Machine-learning estimates for known or invented materials (not simulated directly)

[an ML model of a dielectric-dependent hybrid + spin-orbit coupling] LaGa0.75In0.25O3/La0.5Bi0.5ScO3 heterostructure grown on SrTiO3(001) (remark: this method failed a lab check): electron barrier from the first layer into the second = -0.88 eV
[an ML model of a dielectric-dependent hybrid + spin-orbit coupling] LaGa0.75Sc0.25O3/BiAl0.5Ga0.5O3 heterostructure grown on YAlO3(001) (remark: this method failed a lab check): electron barrier from the first layer into the second = -2.28 eV
[an ML model of a dielectric-dependent hybrid + spin-orbit coupling] PbSnO3/LaGa0.5In0.5O3 heterostructure grown on LaScO3(001) (remark: this method failed a lab check): electron barrier from the first layer into the second = 1.57 eV
[an ML model of a dielectric-dependent hybrid + spin-orbit coupling] SrHfO3/Ba0.5Sr0.5TiO3 heterostructure grown on SrTiO3(001) (remark: this method failed a lab check): electron barrier from the first layer into the second = -2.31 eV
[an ML model of a dielectric-dependent hybrid + spin-orbit coupling] β-In0.5Ga1.5O3/β-Al0.25In0.5Ga1.25O3 heterostructure grown on β-In0.25Ga1.75O3(−201) (remark: this method failed a lab check): electron barrier from the first layer into the second = 0.13 eV
[an ML model of a dielectric-dependent hybrid + spin-orbit coupling] NaTaO3/LaScO3 heterostructure grown on NdScO3(001) (remark: this method failed a lab check): electron barrier from the first layer into the second = 2.21 eV
[an ML model of a dielectric-dependent hybrid + spin-orbit coupling] Sr0.5Pb0.5SnO3/LaScO3 heterostructure grown on Ba0.5Sr0.5Hf0.75Ti0.25O3(001) (remark: this method failed a lab check): electron barrier from the first layer into the second = 2.50 eV
[an ML model of a dielectric-dependent hybrid + spin-orbit coupling] Ba0.5Sr0.5TiO3/CaHfO3 heterostructure grown on K0.5Ag0.5TaO3(001) (remark: this method failed a lab check): electron barrier from the first layer into the second = 2.72 eV
[an ML model of a dielectric-dependent hybrid + spin-orbit coupling] SrHf0.5Ti0.5O3/BaSn0.25Ti0.75O3 on BaZrO3(001) (remark: this method failed a lab check): electron barrier from the first layer into the second = -0.99 eV
[an ML model of a dielectric-dependent hybrid + spin-orbit coupling] Ba0.5Sr0.5TiO3/LaLuO3 heterostructure grown on GdScO3(001) (remark: this method failed a lab check): electron barrier from the first layer into the second = 3.45 eV
[an ML model of a dielectric-dependent hybrid + spin-orbit coupling] β-Al0.25Y1.75O3/β-Al0.25Ga1.75O3 heterostructure grown on β-Al0.5Ga1.5O3(010) (remark: this method failed a lab check): electron barrier from the first layer into the second = -1.65 eV
[an ML model of a dielectric-dependent hybrid + spin-orbit coupling] BiGaO3/BaTiO3 heterostructure grown on SrZr0.25Sn0.75O3(001) (remark: this method failed a lab check): electron barrier from the first layer into the second = -0.40 eV
[an ML model of a dielectric-dependent hybrid + spin-orbit coupling] SrSn0.25Ti0.75O3/Ca0.5Pb0.5Hf0.75Ti0.25O3 heterostructure grown on NdScO3(001) (remark: this method failed a lab check): electron barrier from the first layer into the second = 0.73 eV
[an ML model of a dielectric-dependent hybrid + spin-orbit coupling] β-Al0.75In0.5Ga0.75O3/β-Ga2O3 heterostructure grown on β-In0.25Ga1.75O3(010) (remark: this method failed a lab check): electron barrier from the first layer into the second = -0.05 eV
[an ML model of a dielectric-dependent hybrid + spin-orbit coupling] β-AlIn0.25Ga0.75O3/β-Lu0.25Ga1.75O3 heterostructure grown on β-Al0.5In0.25Ga1.25O3(010) (remark: this method failed a lab check): electron barrier from the first layer into the second = -0.43 eV
[an ML model of a dielectric-dependent hybrid + spin-orbit coupling] PbZr0.5Sn0.5O3/Ca0.5Pb0.5Zr0.5Hf0.5O3 heterostructure grown on PrScO3(001) (remark: this method failed a lab check): electron barrier from the first layer into the second = 1.61 eV
[an ML model of a dielectric-dependent hybrid + spin-orbit coupling] NaTa0.25Sb0.75O3/SrZr0.5Sn0.5O3 heterostructure grown on SrTiO3(001) (remark: this method failed a lab check): electron barrier from the first layer into the second = 2.76 eV
[an ML model of a dielectric-dependent hybrid + spin-orbit coupling] Sr0.5Pb0.5HfO3/SrZr0.5Sn0.5O3 heterostructure grown on Sr0.5Pb0.5Hf0.75Sn0.25O3(001) (remark: this method failed a lab check): electron barrier from the first layer into the second = 1.06 eV
[an ML model of a dielectric-dependent hybrid + spin-orbit coupling] Ba0.5Pb0.5HfO3/Ca0.5Pb0.5HfO3 heterostructure grown on CaSnO3(001) (remark: this method failed a lab check): electron barrier from the first layer into the second = 1.03 eV
[an ML model of a dielectric-dependent hybrid + spin-orbit coupling] NaNbO3/PbTi0.5Ge0.5O3 heterostructure grown on SrTiO3(001) (remark: this method failed a lab check): electron barrier from the first layer into the second = 0.80 eV
[an ML model of a dielectric-dependent hybrid + spin-orbit coupling] BiGaO3/K0.5Na0.5TaO3 heterostructure grown on SrHf0.5Ge0.5O3(001) (remark: this method failed a lab check): electron barrier from the first layer into the second = -0.06 eV
[an ML model of a dielectric-dependent hybrid + spin-orbit coupling] β-Al1.25Ga0.75O3/β-Al0.75In0.25GaO3 heterostructure grown on β-AlGaO3(010) (remark: this method failed a lab check): electron barrier from the first layer into the second = -0.89 eV
[an ML model of a dielectric-dependent hybrid + spin-orbit coupling] AgTa0.75Nb0.25O3/LaAl0.5Y0.5O3 heterostructure grown on SrTiO3(001) (remark: this method failed a lab check): electron barrier from the first layer into the second = 3.13 eV
[an ML model of a dielectric-dependent hybrid + spin-orbit coupling] SrSn0.75Ge0.25O3/La0.5Y0.5ScO3 heterostructure grown on KTaO3(001) (remark: this method failed a lab check): electron barrier from the first layer into the second = 2.89 eV